Machine-learning estimates, not calculations

Formula & Theory & Remark & Result \\
\hline
Cmcm YSi(111) on P63/mmc MoS2(0001) & surrogate r2SCAN+rVV10 & this method failed a lab check: work of separation & ideal work of separation (W$_{sep}$) 0.69 J/m2 \\
GaP (100)/AgLaOS (102) stack & surrogate r2SCAN+rVV10 & - & ideal work of separation (W$_{sep}$) 1.07 J/m2 \\
Nb$_2$C (201)/Ru (10$\bar{1}$1) stack & surrogate r2SCAN+rVV10 & - & ideal work of separation (W$_{sep}$) 4.79 J/m2 \\
Im-3m Nb(110) on Pbam Ca2SnO4(101) & surrogate r2SCAN+rVV10 & this method failed a lab check: work of separation & ideal work of separation (W$_{sep}$) 2.2 J/m2 \\
NbTe$_4$ (100)/V$_3$Ge (100) stack & surrogate r2SCAN+rVV10 & - & ideal work of separation (W$_{sep}$) 2.35 J/m2 \\
ZrTe$_3$ (001)/Mo$_3$Te$_4$ (11$\bar{2}$0) stack & surrogate r2SCAN+rVV10 & - & ideal work of separation (W$_{sep}$) 0.26 J/m2 \\
K(110) on YF3(001) (β-YF3 structure) & surrogate r2SCAN+rVV10 & this method failed a lab check: a work of adhesion's change between two substrates & separation work 0.55 J/m2 \\
Mg$_3$Sb$_2$ (01$\bar{1}$1)/Y$_2$SiO$_5$ (11$\bar{1}$) stack & surrogate r2SCAN+rVV10 & - & ideal work of separation (W$_{sep}$) 0.8 J/m2 \\
Pd$_2$Ge (11$\bar{2}$1)/LaGa$_2$ (0001) stack & surrogate r2SCAN+rVV10 & - & ideal work of separation (W$_{sep}$) 2.75 J/m2 \\
Zr$_2$InN (10$\bar{1}$0)/β-Co (111) stack & surrogate r2SCAN+rVV10 & - & ideal work of separation (W$_{sep}$) 2.24 J/m2 \\
TaN (10$\bar{1}$0) (P$\bar{6}$m2)/CaZrO$_3$ (010) stack & surrogate r2SCAN+rVV10 & this method failed a lab check: work of separation & ideal work of separation (W$_{sep}$) 1.77 J/m2 \\
P4/mmm FePt(101) on P63/mcm Zr5Si3(0001) & surrogate r2SCAN+rVV10 & - & ideal work of separation (W$_{sep}$) 3.56 J/m2 \\
ErMg (100)/Pt$_2$Si (101) stack & surrogate r2SCAN+rVV10 & - & ideal work of separation (W$_{sep}$) 3.89 J/m2 \\
InTe (110)/PbSe (110) stack & surrogate r2SCAN+rVV10 & this method failed a lab check: work of separation & ideal work of separation (W$_{sep}$) 0.89 J/m2 \\
P4/nmm LaSF(101) on Pm-3m BaSnO3(100) & surrogate r2SCAN+rVV10 & - & ideal work of separation (W$_{sep}$) 1.51 J/m2 \\
MoSi$_2$ (110)/PtAl (111) stack & surrogate r2SCAN+rVV10 & - & ideal work of separation (W$_{sep}$) 3.39 J/m2 \\
NiSi (111)/Au (100) stack & surrogate r2SCAN+rVV10 & - & ideal work of separation (W$_{sep}$) 2.72 J/m2 \\
P63/mmc AuSn(10-10) on P6/mmm NdGa2(10-11) & surrogate r2SCAN+rVV10 & - & ideal work of separation (W$_{sep}$) 1.81 J/m2 \\
Pm-3n Nb3Pt(100) on Immm Nb3B4(001) & surrogate r2SCAN+rVV10 & - & ideal work of separation (W$_{sep}$) 4.58 J/m2 \\
Rh (001)–Zr-ended Zr$_2$SnC (0001) interface & surrogate r2SCAN+rVV10 & this method has passed no lab check, and failed one on pairs that react & separation work 5.55 J/m2 \\
ErMg (111)/ScPt (111) stack & surrogate r2SCAN+rVV10 & - & ideal work of separation (W$_{sep}$) 3.16 J/m2 \\
Cmcm NiB(010) on Fd-3m ZnRh2O4(110) & surrogate r2SCAN+rVV10 & this method failed a lab check: work of separation & ideal work of separation (W$_{sep}$) 2.54 J/m2 \\
LiGa (100)/AgCl (100) stack & surrogate r2SCAN+rVV10 & this method failed a lab check: work of separation & ideal work of separation (W$_{sep}$) 1.23 J/m2 \\
NdGa$_2$ (0001)/InP (111)B stack & surrogate r2SCAN+rVV10 & this method failed a lab check: work of separation & ideal work of separation (W$_{sep}$) 2.76 J/m2 \\
Fe$_3$Al (100)/HoTl (110) stack & surrogate r2SCAN+rVV10 & - & ideal work of separation (W$_{sep}$) 2.84 J/m2 \\
P6/mmm YCu5(0001) on P-3c1 Mg4Ta2O9(0001) & surrogate r2SCAN+rVV10 & this method failed a lab check: work of separation & ideal work of separation (W$_{sep}$) 1.49 J/m2 \\
Nb (110)–WSi$_2$ (001) interface & surrogate r2SCAN+rVV10 & this method has passed no lab check, and failed one on pairs that react & separation work 4.42 J/m2 \\
YH$_2$ (110)/Ni$_3$P (110) stack & surrogate r2SCAN+rVV10 & - & ideal work of separation (W$_{sep}$) 2.11 J/m2 \\
Y$_5$Si$_3$ (10$\bar{1}$0)/Sr$_2$Ru$_3$O$_{10}$ (100) stack & surrogate r2SCAN+rVV10 & - & ideal work of separation (W$_{sep}$) 4.51 J/m2 \\
Fm-3m RbBr(100) on P63/mmc CaIn2P2(0001) & surrogate r2SCAN+rVV10 & - & ideal work of separation (W$_{sep}$) 0.42 J/m2 \\
Pa-3 PtP2(100) on R-3 CaSnO3(01-12) & surrogate r2SCAN+rVV10 & - & ideal work of separation (W$_{sep}$) 1.75 J/m2 \\
HfN (100)/Nb$_5$Se$_4$ (100) stack & surrogate r2SCAN+rVV10 & - & ideal work of separation (W$_{sep}$) 0.88 J/m2 \\